{"formula": "monoclinic Cr5Pt", "sg": "Cm", "xc": "ML-r2SCAN", "plasma frequency [eV]": 2.13}
{"formula": "amorphous SiO2–HfO2 dielectric stack incorporating a layer of Ag–Ce–O with cation fractions of 75% Ag and 25% Ce", "xc": "ML-r2SCAN", "remark": "a learned potential made the glass; this method failed a lab check; the HfO2 is largely crystalline", "threshold shift [V]": -0.783}